These calculated values have been blurred a little, so none is exact

At the approximate hybrid DFT (HSE06) level, In_Hf-C_O in baddeleyite-type HfO2 shows a pair binding energy (isolated defects minus complex) for (C_O–In_Hf)⁰ from C_O⁺ + In_Hf⁻ of 0.57 eV.